Estimates, from a fitted model

For each compound: ML-estimated Hill shear modulus [gigapascals]; ML-estimated highest optical mode frequency [cm⁻¹]
CoPd4 is 61 227
Ca0.7Sr0.3CeN2 is 64 621
CoH$_{2}$Br$_{2}$O is 10 2152
Mg2Si0.79Sn0.2As0.0006Sb0.0094 is 44 282
Al4V is 73 380
TaAg$_{2}$Cl$_{7}$ is 6.6 359
NaZnFeF6 is 27 595
RhCo4Tb is 57 288
Ru2AlB2 is 130 764
Fe2AlO2 is 70 590
Ge$_{0.9}$Sn$_{0.1}$Cu$_{2}$ is 42 254
TeCo$_{5}$ is 51 272
Ni$_{3}$C$_{4}$ is 90 1184
NdO2 is 64 704
Pd$_{0.03}$Cu$_{2.97}$Au is 48 226
Mn$_{2.92}$Fe$_{0.08}$O$_{4}$ is 51 653
H$_{4}$Ti is 34 1685
monoclinic ordered CaAs$_{1.5}$Sb$_{0.5}$ (space group C2/c) is 26 244
MnCu$_{2}$Bi is 23 176
PNbCr$_{2}$O$_{8}$ is 79 1062
TiCoSb0.1Si0.9 is 90 424
Li$_{6}$P$_{5}$ is 32 482
Zr$_{7}$Si$_{4}$ is 90 373
FeC (iron monocarbide) is 120 726